Surrogate-model predictions

4H-SiC [P63mc], B substituting for Si directly beside the N_Si substitutional defect by ML-HSE06 -> Fermi-level-dependent binding energy at mid-gap 0.72 eV
HfZrO4 [Pc], vacant oxygen site beside arsenic at an oxygen site, an ordered alloy by ML-predicted HSE06 -> binding energy of the complex formed via As_O(-1) + v_O(0) → As_O–v_O(-1) 0.68 eV
InGaZnO4 [P2/m], Ba_Ga-Nb_Zn pair, an ordered alloy by ML-estimated HSE06 -> association energy for Ba_Ga(-1) + Nb_Zn(+3) → Ba_Ga–Nb_Zn(+2) 1.13 eV
CaF2 [Fm-3m], complex of tin substituting for calcium and a sodium atom at an interstitial site by ML-HSE06 -> fixed-charge binding energy (q = +3) -0.59 eV
zinc-blende CdTe, Cl_Te-Sn_Cd pair by ML-estimated HSE06 -> pair binding energy at total charge +1 0.67 eV
wurtzite AlN [P63mc], Te_N-V_Al complex by ML-predicted HSE06 -> fixed-charge binding energy for Te_N(+1) + v_Al(0) → Te_N–v_Al(+1) 4.94 eV
monoclinic HfO2, 1NN complex of the O_i defect with one Be atom in an interstitial position by surrogate HSE06 -> binding energy associated with Be_i(+2) + O_i(-2) → Be_i–O_i(0) 1.69 eV
hexagonal La2O3, Al at a site normally held by La next to the As-on-O substitution by ML-estimated HSE06 -> energy gain upon Al_La(0) + As_O(-1) → Al_La–As_O(-1) 1.01 eV
2H-MoS2 [P63/mmc], Be on Mo's site next to a vacancy of Mo by ML-estimated HSE06 -> binding energy associated with Be_Mo(0) + v_Mo(-1) → Be_Mo–v_Mo(-1) 1.79 eV
diamond (C), Be-on-C substitution paired with Lu on the C sublattice at nearest-neighbour distance by ML-HSE06 -> binding energy evaluated at mid-gap 4 eV
tetragonal SrTiO3, N on O's site next to Zr on Ti's site by ML-estimated HSE06 -> binding energy evaluated at mid-gap -0.22 eV
rutile GeO2 [P42/mnm], first-neighbour pair formed by the Ga_Ge substitutional defect and a single Ga atom replacing O by ML-HSE06 -> binding energy for Ga_Ge(-1) + Ga_O(-1) → Ga_Ge–Ga_O(-2) -0.52 eV
rhombohedral LaAlO3, complex of a Re atom occupying a La site and an extra, interstitial Ni atom by ML-predicted HSE06 -> complex binding energy for total charge -3 1.8 eV
zinc-blende GaAs, complex of the Lu-on-Ga substitution and one Li atom in an interstitial position at nearest-neighbour separation by ML-predicted HSE06 -> neutral binding energy 0.09 eV
orthorhombic Si2N2O, Ga on Si's site next to a vacancy of O by ML-HSE06 -> binding energy (positive if they attract) (Fermi level at the valence band's top) 1.64 eV
monoclinic ZrO2, substitutional calcium on the zirconium sublattice next to a Cr_i interstitial by ML-predicted HSE06 -> stabilization energy of the pair in Ca_Zr(0) + Cr_i(+3) → Ca_Zr–Cr_i(+3) 0.47 eV
β-Ga2O3, La substituting for Ga directly beside Ca on the Ga sublattice by ML-HSE06 -> complex binding energy, Ca_Ga(0) + La_Ga(0) → Ca_Ga–La_Ga(0) 0.3 eV
zinc-blende SiGe, Bi_Ge-Sc_Ge complex, an ordered alloy by estimated HSE06 -> binding energy (Fermi level at the valence band's top) 0.31 eV
wurtzite GaN, P on N's site next to Re on Ga's site by surrogate HSE06 -> fixed-charge binding energy for P_N(0) + Re_Ga(+1) → P_N–Re_Ga(+1) 0.45 eV
CuAu-I ordered InGaAs2 [P-4m2], complex of phosphorus substituting for gallium and a Sn_In substitution, an ordered alloy by estimated HSE06 -> neutral-state association energy 0.09 eV
cubic In2O3, nearest-neighbor pair of a F atom at an interstitial site and substitutional Y on the In sublattice by estimated HSE06 -> pair binding energy at total charge 0 0.48 eV
hafnon, HfSiO4, single N atom replacing O as a nearest neighbour of Na occupying one Si site by surrogate HSE06 -> binding energy (positive if they attract) (N_O(+4) + Na_Si(0) → N_O–Na_Si(+4)) 6.06 eV
diamond cubic Si [Fd-3m], complex of interstitial Fe and a Li_i interstitial by ML-predicted HSE06 -> association energy for Fe_i(0) + Li_i(+1) → Fe_i–Li_i(+1) 0.17 eV
α-Al2O3, F on the O sublattice immediately neighbouring substitutional Sn on the Al site by ML-HSE06 -> binding energy (Fermi level at the valence band's top) -0.59 eV
anatase TiO2, S substituting for O paired with a vacancy on the Ti sublattice at nearest-neighbour distance by surrogate HSE06 -> association energy for S_O(+4) + v_Ti(0) → S_O–v_Ti(+4) 5.11 eV
zinc-blende ZnS, Re_Zn-Ni_i pair by estimated HSE06 -> complex binding energy with E_F at the conduction band's bottom 0.47 eV
alpha-quartz SiO2 [P3221], complex of yttrium at a silicon site and a vacant silicon site by ML-HSE06 -> energy released by the reaction Y_Si(0) + v_Si(0) → Y_Si–v_Si(0) 3.55 eV
zinc-blende GaP [F-43m], 1NN complex of substitutional Ca on the Ga site with interstitial Ni by estimated HSE06 -> neutral binding energy 1.21 eV
2H-WS2, complex of a chlorine atom occupying a sulfur site and indium on the tungsten site by surrogate HSE06 -> pair binding energy (Cl_S(+1) + In_W(-2) → Cl_S–In_W(-1)) 1.45 eV
β-Si3N4, Be on Si's site next to interstitial Na by estimated HSE06 -> binding energy of the complex formed via Be_Si(-1) + Na_i(+1) → Be_Si–Na_i(0) 1.26 eV
zircon, ZrSiO4, N replacing an O atom beside substitutional C on the O sublattice by ML-HSE06 -> pair binding energy at total charge +2 3.65 eV
diamond-cubic Ge [Fd-3m], complex of interstitial O and interstitial O by estimated HSE06 -> binding energy for O_i(0) + O_i(0) → O_i–O_i(0) 0.6 eV